## Al3 Ga1 O6 (P2₁/m, No. 11), neutral vacancy on the O sublattice, oxygen chemical potential at its upper limit
ML-DFT-r2SCAN results
formation energy: 5.2 eV

## Ba2 Li1 Ni1 P2 (P6̄m2, No. 187), neutral vacancy on the Ba sublattice, barium chemical potential at its upper limit
ML-DFT-r2SCAN results
formation energy: 3.2 eV

## O4 Y2 Zn1 (Fd3̄m, No. 227), neutral vacancy on the O sublattice, oxygen chemical potential at its upper limit
ML-DFT-r2SCAN results
formation energy: 5.7 eV

## Br2 Ge1 Zr4 (Cmcm, No. 63), neutral vacancy on the Br sublattice, bromine chemical potential at its upper limit
ML-DFT-r2SCAN results
formation energy: 3.1 eV

## ScAu6Sn6 (P6/mmm), neutral Au vacancy, Au-rich
ML-DFT-r2SCAN results
formation energy: 0.2 eV

## As1 Ni5 Se2 (I4/mmm, No. 139), neutral vacancy on the As sublattice, arsenic chemical potential at its upper limit
ML-DFT-r2SCAN results
formation energy: 2.6 eV

## Ge1 Se2 Sr1 (R3̄m, No. 166), neutral vacancy on the Se sublattice, selenium chemical potential at its upper limit
ML-r²SCAN+rVV10 results
formation energy: 3.3 eV

## Ca2 In3 Sc3 Sr4 Te15 (P2₁/m, No. 11), neutral vacancy on the Ca sublattice, calcium chemical potential at its upper limit
ML-r²SCAN+rVV10 results
formation energy: 5.1 eV

## La3TbAu2Sb4 (R-3m), neutral Tb vacancy, Tb-rich
ML-DFT-r2SCAN results
formation energy: 4.4 eV

## Br4 Nb1 O1 Rb1 (C2, No. 5), neutral vacancy on the Br sublattice, bromine chemical potential at its upper limit
ML-r²SCAN+rVV10 results
formation energy: 2.1 eV

## Au1 Er1 O6 Y2 (P1, No. 1), neutral vacancy on the O sublattice, oxygen chemical potential at its upper limit
ML-DFT-r2SCAN results
formation energy: 2.8 eV

## N8 Ti7 (P1̄, No. 2), neutral vacancy on the N sublattice, nitrogen chemical potential at its upper limit
ML-DFT-r2SCAN results
formation energy: 2.9 eV